Estimates, from a fitted model

Columns: ML-estimated volume per atom [Å³]; ML-estimated melting point [K]; ML-estimated highest Raman-active frequency [wavenumbers]; ML-estimated formation enthalpy [eV atom⁻¹]
Tb2Ni3Si9 [Cmcm] | 15.57 1500 412 -0.56
Na1.16In1.18Sb0.396Ta0.264O4 | 12.44 1600 748 -2.1
CdPH7C3BrO5 | 11.44 580 3241 -0.9
C3K | 18.74 1100 2333 0.11
AgP | 19.16 980 398 -0.02
Nd2Br5 | 31.2 1000 188 -2.2
MoSn5O8 | 17.24 1100 792 -1.6
GdSeO4 [I41/amd] | 14.17 1600 858 -2.3